{"formula": "triclinic Ca2AlAsO6", "sg": "P1, triclinic", "case": "neutral vacant O site (Va_O), O-rich conditions", "xc": "ML-hybrid DFT (HSE06)", "formation energy [eV]": 3.38}
{"formula": "cubic Er4Rh7Si6", "sg": "Im-3m, cubic", "case": "neutral vacant Er site (Va_Er), Er-rich conditions", "xc": "ML-DFT (r2SCAN)", "formation energy [eV]": 4.43}
{"formula": "Sr2RhInN", "sg": "C2/m", "case": "neutral N vacancy, N-rich", "xc": "ML-DFT (r2SCAN)", "formation energy [eV]": 2.33}
{"formula": "trigonal CaZn3(BO3)2F2", "sg": "P-3, trigonal", "case": "neutral vacant O site (Va_O), O-rich conditions", "xc": "ML-DFT (r2SCAN)", "formation energy [eV]": 5.57}